These calculated values have been blurred a little, so none is exact.

The approximate PBE0 result for the (+/3+) CTL above the VBM of the vacancy–fluorine complex (V_O–F_O) in sinoite (Si2N2O) is 1.27 eV.
Property: highest solute-jump saddle-point energy Esp; system: Zr migration by the vacancy mechanism in Al (Fm-3m, fcc, on Al's site, paired with a vacancy of Al); approximate r2SCAN meta-GGA value: 1.49 eV.
This section concerns Cmcm ZrSi(010) on Pnma GeS(100) (remark: this method failed a lab check: a barrier's change between two metals on one substrate), whose Ec − EF at the interface in approximate r2SCAN+rVV10 with HSE06 band edges is 0.66 eV.
The approximate HSE06 hybrid DFT (4-/3-) CTL below the CBM for the zinc–zinc complex (Zn_Sn–Zn_Sn) in cassiterite (SnO2) (remark: Zn_Sn–Zn_Sn(-4) may not be converged) is about 0.22 eV.
Here the conduction band offset Ec(In0.3125Al0.3125Ga0.375As) − Ec(In0.5625Ga0.4375As0.1875P0.75Sb0.0625) for an In0.5625Ga0.4375As0.1875P0.75Sb0.0625/In0.3125Al0.3125Ga0.375As heterostructure, pseudomorphic on GaAs(110) is given by approximate HSE06 + SOC as about 0.13 eV.
If approximate PBE0 is used for the vacancy–nitrogen complex (V_O–N_O) in Si2N2O (Cmc21) (remark: at or just beyond a band edge in HSE06), the resulting (3-/2-) CTL above the VBM is 7.05 eV.
Within the approximate r2SCAN+rVV10 with HSE06 band edges approximation, the Ec − EF at the interface for orthorhombic ScSi(111)/triclinic In4Sn3O12(01-1) (remark: this method failed a lab check: a barrier's change between two metals on one substrate) takes the value -0.75 eV.
For the lowest energy found at a separation of 4.41 Å relative to the nearest-neighbor pair (charge state -3) of the vacancy–arsenic complex (V_Ge–As_Ge) in rutile GeO2 (remark: As_Ge–v_Ge can rearrange into a lower defect), approximate r2SCAN meta-GGA yields about 0.85 eV.
With approximate r2SCAN meta-GGA, the highest solute-jump saddle-point energy Esp for diffusion of niobium-site manganese via niobium vacancies in Nb is 0.8 eV.
The segregation energy from bulk In0.5Ga0.5P that approximate HSE06 hybrid DFT assigns to substitutional Te on the P site at the In0.5Al0.5P/In0.5Ga0.5P(001) interface (1.55×10¹⁴ cm⁻²) is 0.0 eV.
The entry for C on O's site next to interstitial H in HfZrO4 (Pc, an ordered alloy) records the approximate HSE06 hybrid DFT metastable (3-/2-) CTL below the CBM as 1.3 eV.
The approximate r2SCAN (VASP, relaxed) segregation energy relative to the bulk for an atom of selenium inserted among 2 Ti, 3 Ge and 2 Si neighbours in a void of the amorphous Ti0.50(Si,Ge)0.50 contact film on Si0.5Ge0.5 (sample no. 21, site no. 1) is about -2.26 eV.
For reference, the approximate r2SCAN meta-GGA metastable (3+/4+) CTL above the VBM for the hydrogen–carbon complex (H_i–C_O) in HfZrO4 (Pc, ordered arrangement of the alloy atoms) is about 0.60 eV.
The valence band offset Ev(PdS2) − Ev(PtSeS) for a vertical PtSeS/PdS2 heterostructure of monolayers (remark: this method failed a lab check: barrier for holes), according to approximate r2SCAN+rVV10 with HSE06 band edges, is about 0.54 eV.
The approximate HSE06 hybrid DFT number for the pair binding energy (neutral defects, > 0 is attractive) of the boron–aluminum complex (B_Si–Al_Si) in alpha-quartz SiO2 (P3221) (remark: the host may rearrange around Al_Si–B_Si(0)) is about 0.8 eV.
With approximate HSE06 hybrid DFT, the metastable (0/+) CTL below the CBM for the sulfur–sulfur complex (S_N–S_N) in cubic BN is about 0.3 eV.
In this work, the conduction band offset Ec(YOI) − Ec(PbFI) for a vertical YOI/PbFI heterostructure of monolayers at the approximate r2SCAN+rVV10 with HSE06 band edges level is about 1.46 eV.
